Machine-learning estimates for real and hypothetical materials (not calculations)

1. hexagonal Y2MgBi intermetallic (space group P63/mmc, #194): ML-DFT (r2SCAN) elastic constant (C33) 89 GPa
2. orthorhombic AsPd6Ni5 (space group Cmmm, #65): ML-DFT (r2SCAN) elastic constant (C33) 221 GPa
3. HoRhSi (space group Pnma): ML-DFT (r2SCAN) elastic constant (C33) 189 GPa
4. Sb3S5N2F13 (space group Pc): ML-DFT (r2SCAN) elastic constant (C33) 26 GPa
5. hexagonal La3Hf4ZrSi8Sb8 (space group P63/mmc, #194): ML-DFT (r2SCAN) elastic constant (C33) 159 GPa
6. tetragonal silver gold antimonide Ag2Au9Sb (space group P4/mmm, #123): ML-DFT (r2SCAN) elastic constant (C33) 146 GPa
7. ErCoN (space group P42/mmc): ML-DFT (r2SCAN) elastic constant (C33) 261 GPa
8. ZnMg2F8 (space group I422): ML-DFT (r2SCAN) elastic constant (C33) 141 GPa
9. orthorhombic manganese phosphide MnP4 (space group Pbca, #61): ML-DFT (r2SCAN) elastic constant (C33) 318 GPa
10. tetragonal Cr2GeO6 (space group P42/mnm, #136): ML-r²SCAN+U elastic constant (C33) 515 GPa
11. orthorhombic Sr7Al7Cu16SnP8 (space group Ibam, #72): ML-DFT (r2SCAN) elastic constant (C33) 143 GPa
12. monoclinic Ca2ScAg intermetallic (space group P21/m, #11): ML-DFT (r2SCAN) elastic constant (C33) 48 GPa
13. Ca2NiGa3 (space group P63/mmc): ML-DFT (r2SCAN) elastic constant (C33) 144 GPa
14. hexagonal indium palladium antimonide InPdSb (space group P-6m2, #187): ML-r²SCAN+rVV10 elastic constant (C33) 110 GPa
15. ScAl2B6 (space group Pbam): ML-DFT (r2SCAN) elastic constant (C33) 373 GPa
16. orthorhombic rhodium tin telluride RhSnTe (space group Pca21, #29): ML-DFT (r2SCAN) elastic constant (C33) 193 GPa